# Learned estimates of DFT results for real and hypothetical materials (not calculations)

compound	symmetry	method	predicted direct gap E<sub>g</sub>,dir with spin-orbit coupling included [eV]
PdMgBaF<sub>6</sub>	C2	ML-r2SCAN	2.18
PaCa<sub>2</sub>K<sub>3</sub>Se<sub>6</sub>	C2/m	ML-r2SCAN+rVV10	1.90
BaAc<sub>2</sub>TeO<sub>8</sub>	P-1	ML-r2SCAN	3.16
NaAl3O6H2	R-3m	ML-r2SCAN	6.08
UMgPb<sub>2</sub>O<sub>6</sub>	P2<sub>1</sub>/c	ML-HSE06	2.79
C<sub>12</sub>H<sub>11</sub>Br<sub>2</sub>NO<sub>2</sub>	P-1	ML-r2SCAN+rVV10	2.86
IrAgTe<sub>2</sub>	R-3m	ML-r2SCAN+rVV10	0.87
BaSrMgS3	Pnma	ML-HSE06	3.39
Cs<sub>3</sub>SiSF<sub>15</sub>	Cc	ML-HSE06	5.61
RbKB<sub>2</sub>Cl<sub>8</sub>	R-3	ML-HSE06	7.33
NbAlBa<sub>2</sub>O<sub>6</sub>	P2<sub>1</sub>/c	ML-GW (G0W0 from r2SCAN)	5.02
HgTlCsSe<sub>2</sub>	P2/c	ML-GW (G0W0 from r2SCAN)	2.21